Rough figures, taken from calculations and perturbed at random

Compound & Symmetry & Case & Functional & Remark & Result \\
\hline
wurtzite GaN & - & Sn_Ga substitutional defect next to the B-on-Ga substitution & approximate HSE06 & - & binding energy with the Fermi level at the valence band's top -0.07 eV \\
monoclinic HfO2 & - & 1NN complex of the Nb-on-Hf substitution with substitutional Ca on the Hf site & approximate HSE06 & the host may rearrange around Ca_Hf(0) & binding energy in the neutral charge state 2.94 eV \\
rock-salt MgO & - & 1NN complex of a vacancy left by a missing Mg atom with N at a site normally held by O & approximate HSE06 & N_O–v_Mg(+5) may not be converged; N_O–v_Mg can rearrange into a lower defect; N_O(+4) may not be converged & binding energy of the +5 complex 5.67 eV \\
HfZrO4 & Pc & complex of a W atom occupying a Hf site and an extra, interstitial H atom, an ordered alloy & approximate HSE06 & some electrons of W_Hf–H_i(-3) may be the host's own & binding energy of the pair in charge state -3 0.28 eV \\
anatase TiO2 & - & H_i-H_i complex & approximate HSE06 & - & fixed-charge binding energy for H_i(+1) + H_i(+1) → H_i–H_i(+2) 0.17 eV \\
monoclinic ZrO2 & P21/c & Ti occupying one Zr site as a nearest neighbour of Y occupying one Zr site & approximate HSE06 & - & complex binding energy for total charge 0 0.26 eV \\
zinc-blende GaAs & - & complex of substitutional As on the Ga sublattice and Mg in place of one Ga atom & approximate HSE06 & - & binding energy (positive if they attract) (As_Ga(+1) + Mg_Ga(-1) → As_Ga–Mg_Ga(0)) 0.3 eV \\
α-quartz SiO2 & - & complex of Sn at a Si site and an O atom at an interstitial site & approximate HSE06 & - & binding energy of the -2 complex 1.14 eV \\